{"formula": "Na₂Ca₃I₈", "sg": "C2/m, no. 12", "xc": "ML-DFT-HSE06", "predicted band gap Eg [eV]": 4.98}
{"formula": "ordered Mg₀.₇₅Zn₀.₂₅O", "sg": "C222, no. 21", "xc": "ML-DFT-r2SCAN", "formation energy per atom [eV per atom]": -2.55}
{"formula": "KNaMnSi₄O₁₀", "sg": "P1̄, no. 2", "xc": "ML-r²SCAN+U and HSE06", "high-frequency dielectric constant": 2.40}
{"formula": "93.6HfO₂-6.4B₂O₃ glass (mol%)", "xc": "ML-r²SCAN+rVV10", "remark": "a learned potential made the glass", "modulus of elasticity [GPa]": 143}